Predictions of a model fitted to DFT for materials that may not exist:

[an ML model of a dielectric-dependent hybrid + spin-orbit coupling] β-InGaO₃–β-(InₓGa₁₋ₓ)₂O₃ (x = 0.125) heterointerface grown on β-Al₀.₅Ga₁.₅O₃(001) (remark: this method failed a lab check): barrier height for holes going from β-InGaO₃ to β-In₀.₂₅Ga₁.₇₅O₃ = 0.34 eV
[an ML model of a dielectric-dependent hybrid + spin-orbit coupling] SrHfₓTi₁₋ₓO₃ (x = 0.25)–silver antimonate heterointerface grown on SrTiO₃(001) (remark: this method failed a lab check): barrier height for holes going from SrHf₀.₂₅Ti₀.₇₅O₃ to AgSbO₃ = -0.61 eV
[an ML model of a dielectric-dependent hybrid + spin-orbit coupling] NaTaₓSb₁₋ₓO₃ (x = 0.75)–SrₓPb₁₋ₓTiO₃ (x = 0.5) heterointerface grown on SrTiO₃(001) (remark: this method failed a lab check): barrier height for holes going from NaTa₀.₇₅Sb₀.₂₅O₃ to Sr₀.₅Pb₀.₅TiO₃ = -1.64 eV
[an ML model of a dielectric-dependent hybrid + spin-orbit coupling] LaGaₓSc₁₋ₓO₃ (x = 0.75)–lanthanum scandate heterointerface grown on PrScO₃(001) (remark: this method failed a lab check): barrier height for holes going from LaGa₀.₇₅Sc₀.₂₅O₃ to LaScO₃ = 0.01 eV
[an ML model of a dielectric-dependent hybrid + spin-orbit coupling] β-AlInₓGa₁₋ₓO₃ (x = 0.25)–β-Al₀.₂₅In₀.₂₅Ga₁.₅O₃ heterointerface grown on β-Y₀.₅Sc₁.₅O₃(010) (remark: this method failed a lab check): barrier height for holes going from β-AlIn₀.₂₅Ga₀.₇₅O₃ to β-Al₀.₂₅In₀.₂₅Ga₁.₅O₃ = -0.10 eV
[an ML model of a dielectric-dependent hybrid + spin-orbit coupling] LaAlₓY₁₋ₓO₃ (x = 0.5)–BaZrₓTi₁₋ₓO₃ (x = 0.75) heterointerface grown on LaInO₃(001) (remark: this method failed a lab check): barrier height for holes going from LaAl₀.₅Y₀.₅O₃ to BaZr₀.₇₅Ti₀.₂₅O₃ = 0.11 eV
[an ML model of a dielectric-dependent hybrid + spin-orbit coupling] β-(AlₓIn₁₋ₓ)₂O₃ (x = 0.75)–β-(AlₓGa₁₋ₓ)₂O₃ (x = 0.25) heterointerface grown on β-AlIn₀.₅Ga₀.₅O₃(010) (remark: this method failed a lab check): barrier height for holes going from β-Al₁.₅In₀.₅O₃ to β-Al₀.₅Ga₁.₅O₃ = -0.35 eV
[an ML model of a dielectric-dependent hybrid + spin-orbit coupling] K₀.₅Na₀.₅Ta₀.₅Nb₀.₅O₃–PbTiₓGe₁₋ₓO₃ (x = 0.75) heterointerface grown on LaGa₀.₅Sc₀.₅O₃(001) (remark: this method failed a lab check): barrier height for holes going from K₀.₅Na₀.₅Ta₀.₅Nb₀.₅O₃ to PbTi₀.₇₅Ge₀.₂₅O₃ = -1.05 eV